Estimated by a model fitted to DFT

Compound & Space group & System & Theory & Result \\
\hline
monoclinic HfO2 & - & La on Hf's site next to Ni on Hf's site & ML-HSE06 & binding energy (positive if they attract) (La_Hf(0) + Ni_Hf(0) → La_Hf–Ni_Hf(0)) 1.28 eV \\
rutile SnO2 & - & substitutional P on the Sn sublattice paired with a C interstitial & ML-estimated HSE06 & equilibrium binding energy at the conduction band's bottom 1.72 eV \\
α-GaN & - & Cl on N's site next to In on Ga's site & ML-estimated HSE06 & binding energy (positive if they attract) (Cl_N(+2) + In_Ga(0) → Cl_N–In_Ga(+2)) -0.05 eV \\
diamond cubic Si & Fd-3m & nearest-neighbour configuration of a single Fe interstitial and Ag at a site normally held by Si & surrogate HSE06 & fixed-charge binding energy for Ag_Si(0) + Fe_i(0) → Ag_Si–Fe_i(0) 1.07 eV \\
monoclinic ZrO2 & P21/c & Cl_O-Li_i pair & estimated HSE06 & binding energy of the pair in charge state -1 0.41 eV \\
In0.5Ga0.5As, with In and Ga in alternate (001) planes (the real alloy is mostly random) & - & nearest-neighbour pair of the In vacancy and interstitial Li & ML-HSE06 & neutral binding energy 1.17 eV \\
cubic InP & F-43m & C on the P sublattice paired with the B-on-In substitution at nearest-neighbour distance & ML-predicted HSE06 & binding energy (positive if they attract) (Fermi level at the conduction band's bottom) -0.23 eV \\
quartz-type GeO2 & - & nearest-neighbor pair of a Cl atom at an interstitial site and F replacing an O atom & ML-predicted HSE06 & binding energy (positive if they attract) (F_O(-1) + Cl_i(-1) → F_O–Cl_i(-2)) 0.33 eV \\
diamond & - & nearest-neighbour configuration of Ga at a site normally held by C and B substituting for C & estimated HSE06 & binding energy for all-neutral constituents 2.39 eV \\
α-Al2O3 & R-3c & nearest-neighbour pair of the Sn_Al substitutional defect and Ti occupying one Al site & ML-predicted HSE06 & neutral binding energy 0.56 eV \\
hexagonal La2O3 & - & nearest-neighbor pair of Ti in place of one La atom and Ge on the La site & estimated HSE06 & binding energy (attraction positive) for Ge_La(-3) + Ti_La(-1) → Ge_La–Ti_La(-4) 0.27 eV \\
bixbyite In2O3 & - & Co_i-Li_i complex & ML-estimated HSE06 & binding energy (positive if they attract) (Co_i(+3) + Li_i(+1) → Co_i–Li_i(+4)) -0.88 eV \\
4H-SiC & - & Cl-on-C substitution and Cl substituting for C side by side & surrogate HSE06 & association energy for Cl_C(0) + Cl_C(0) → Cl_C–Cl_C(0) 1.17 eV \\
zinc-blende GaAs & - & single La atom replacing Ga immediately neighbouring Cl occupying one As site & ML-estimated HSE06 & energy gain upon Cl_As(0) + La_Ga(0) → Cl_As–La_Ga(0) 0.71 eV \\
cuprite (Cu2O) & - & Ca_Cu-Si_Cu complex & surrogate HSE06 & binding energy of the complex formed via Ca_Cu(+1) + Si_Cu(-1) → Ca_Cu–Si_Cu(0) 1.03 eV \\
Hf0.5Zr0.5O2 in hafnia's polar orthorhombic form, with Hf and Zr in alternate (001) planes & - & substitutional Re on the Zr sublattice next to a H_i interstitial & surrogate HSE06 & energy gain upon Re_Zr(+2) + H_i(+1) → Re_Zr–H_i(+3) -0.18 eV \\
B4 ZnO & - & substitutional Ta on the Zn sublattice beside a Fe atom occupying a Zn site & ML-estimated HSE06 & defect-pair binding energy for Fe_Zn(+1) + Ta_Zn(+2) → Fe_Zn–Ta_Zn(+3) 0 eV \\
wurtzite AlN & - & B occupying one Al site next to one As atom in place of a host N atom & surrogate HSE06 & binding energy (positive if they attract) (between neutral defects) 1.19 eV \\
diamond-cubic Ge & Fd-3m & nearest-neighbor pair of Y at a Ge site and Sn in place of one Ge atom & ML-estimated HSE06 & binding energy (positive if they attract) (Sn_Ge(0) + Y_Ge(-1) → Sn_Ge–Y_Ge(-1)) -0.12 eV \\
InGaZnO4 & P2/m & Mg_Ga-Cr_i pair, an ordered alloy & ML-predicted HSE06 & binding energy (attraction positive) for Mg_Ga(-1) + Cr_i(+1) → Mg_Ga–Cr_i(0) 0.67 eV \\
bixbyite Y2O3 & - & Cl_i interstitial paired with interstitial fluorine & surrogate HSE06 & binding energy (positive if they attract) (Fermi level at mid-gap) 0.21 eV \\
B1 MgO & - & Li on Mg's site next to interstitial C & ML-predicted HSE06 & binding energy (positive if they attract) (between neutral defects) 4.25 eV \\
rhombohedral perovskite LaAlO3 & - & V_La defect as a nearest neighbour of an empty Al lattice site & estimated HSE06 & binding energy of the -1 complex 1.29 eV \\
molybdenite (MoS2) & P63/mmc & Ta_Mo-Te_S complex & estimated HSE06 & neutral-state association energy 0.23 eV \\
beta-Ga2O3 & C2/m & nearest-neighbour pair of an extra N atom between lattice sites and a single In atom replacing Ga & surrogate HSE06 & binding energy (positive if they attract) (In_Ga(0) + N_i(+1) → In_Ga–N_i(+1)) -0.11 eV \\